{"formula": "orthorhombic magnesium orthosilicate (101)/trigonal silica(01-11) heterojunction", "xc": "ML-r2SCAN+rVV10 with HSE06 band edges", "VBM of the film relative to the substrate [eV]": 1.24}
{"formula": "orthorhombic platinum tetrafluoride (010)/cubic CsHgF3(110) heterojunction", "xc": "ML-r2SCAN+rVV10 with HSE06 band edges", "VBM of the film relative to the substrate [eV]": -1.26}
{"formula": "hexagonal molybdenum disulfide (0001)/tetragonal Ba2ZnN2(101) heterojunction", "xc": "ML-r2SCAN+rVV10 with HSE06 band edges", "VBM of the film relative to the substrate [eV]": -0.73}
{"formula": "perovskite gadolinium orthogallate (001)/orthorhombic germanium monosulfide (001) heterojunction", "xc": "ML-r2SCAN+rVV10 with HSE06 band edges", "remark": "4f levels left out", "VBM of the film relative to the substrate [eV]": -2.57}
{"formula": "orthorhombic InGaN2(110) [wurtzite (10-10)]/orthorhombic silver copper sulfide (100) heterojunction", "xc": "ML-r2SCAN+rVV10 with HSE06 band edges", "VBM of the film relative to the substrate [eV]": -1.07}
{"formula": "cubic manganese sulfide (100)/cubic zinc selenide (110) heterojunction", "xc": "ML-r2SCAN+rVV10 with HSE06 band edges", "VBM of the film relative to the substrate [eV]": 0.26}
{"formula": "tetragonal manganese dioxide (110)/trigonal BaMg2Bi2(0001) heterojunction", "xc": "ML-r2SCAN+rVV10 with HSE06 band edges", "VBM of the film relative to the substrate [eV]": -1.71}
{"formula": "trigonal calcium iodide (0001)/orthorhombic Ca3AsN(110) heterojunction", "xc": "ML-r2SCAN+rVV10 with HSE06 band edges", "VBM of the film relative to the substrate [eV]": -3.88}
{"formula": "R-3m TlSbTe2(11-20) on R-3m Bi2Se3(0001)", "xc": "ML-r2SCAN+rVV10 with HSE06 band edges", "VBM of the film relative to the substrate [eV]": 1.06}
{"formula": "monoclinic strontium pyroborate (001)/monoclinic lanthanum tantalate (001) heterojunction", "xc": "ML-r2SCAN+rVV10 with HSE06 band edges", "VBM of the film relative to the substrate [eV]": -0.24}
{"formula": "sulvanite-type copper tantalum telluride (110)/cubic Li2AgSb(110) heterojunction", "xc": "ML-r2SCAN+rVV10 with HSE06 band edges", "VBM of the film relative to the substrate [eV]": -1.33}
{"formula": "orthorhombic zinc monoantimonide (010)/cubic germanium(110) heterojunction", "xc": "ML-r2SCAN+rVV10 with HSE06 band edges", "VBM of the film relative to the substrate [eV]": -0.22}
{"formula": "palmierite-type Ba3P2O8(0001)/cubic scandium oxide (110) heterojunction", "xc": "ML-r2SCAN+rVV10 with HSE06 band edges", "VBM of the film relative to the substrate [eV]": -0.79}
{"formula": "palmierite-type barium orthovanadate (0001)/cubic gallium arsenide (100) heterojunction", "xc": "ML-r2SCAN+rVV10 with HSE06 band edges", "VBM of the film relative to the substrate [eV]": -3.80}
{"formula": "cubic xenon(111)/cubic cadmium fluoride (111) heterojunction", "xc": "ML-r2SCAN+rVV10 with HSE06 band edges", "VBM of the film relative to the substrate [eV]": 1.41}
{"formula": "orthorhombic ruthenium diarsenide (010)/monoclinic alumina(100) heterojunction", "xc": "ML-r2SCAN+rVV10 with HSE06 band edges", "VBM of the film relative to the substrate [eV]": 1.85}